Ra₂Cu(AsO₄)₂ [C2/m] by ML-DFT-r2SCAN => effective mass of electrons 13 mₑ